Surrogate-model predictions

estimated r2SCAN+rVV10 gives Ir (001)/rock salt-type NaCl (001) (remark: this method failed a lab check: a work of adhesion's change between two substrates) a work of separation of 0.55 J/m².

estimated r2SCAN+rVV10 gives CuAu(101) on N-ended MoN(11−20) (δ-MoN structure) (remark: this method has passed no lab check, and failed one on pairs that react) a work of separation of 1.56 J/m².

estimated r2SCAN+rVV10 predicts that WTe2 (001) with a SrSn2As2 (0001) overlayer has a work of separation of 0.32 J/m².

estimated r2SCAN+rVV10 gives PtAl (110) with a NiSi2 (110) overlayer a work of separation of 3.12 J/m².

estimated r2SCAN+rVV10 gives SrAl4O7 (001) with a LaNi2 (110) overlayer (remark: this method failed a lab check: work of separation) a work of separation of 1.8 J/m².

estimated r2SCAN+rVV10 predicts that SrHg (100) with a VRh3 (100) overlayer has a work of separation of 3.06 J/m².

estimated r2SCAN+rVV10 gives SrPd5 (0001) with a NdMg2 (111) overlayer a work of separation of 3.8 J/m².

estimated r2SCAN+rVV10 predicts that Ni3S2 (10-11) with a V (110) overlayer has a work of separation of 4.04 J/m².